Output of a DFT surrogate for real and hypothetical materials (not first-principles results)

We ran ML-r²SCAN on a neutral S-site vacancy (VS) in monoclinic LaInP2S6 (P21, No. 4) (S-rich) and found that its E_f is 1.30 eV. When a neutral Mg-site vacancy (VMg) in rhombohedral Mg6CdHf(BO3)6 (R-3, No. 148) (Mg-rich) is calculated with ML-r²SCAN, the E_f is 9.38 eV.